# Estimates from a network trained on simulations for real and hypothetical materials

formula & space group & method & electronic dielectric constant \\
\hline
Mn$_{3}$Ga$_{7}$O$_{13}$F & R3c, rhombohedral & ML-r2SCAN+U and HSE06 & 3.6 \\
Sr$_{2}$Mg$_{2}$Cu$_{4}$SiO$_{12}$ & P1, triclinic & ML-HSE06 & 4.4 \\
Al$_{3}$Zn$_{3}$Ga$_{3}$Ge$_{6}$As$_{4}$Se$_{18}$ & I$\bar{4}$, tetragonal & ML-HSE06 & 7.7 \\
chalcopyrite Ga$_{0.5}$Al$_{0.5}$P & - & ML-HSE06 & 8 \\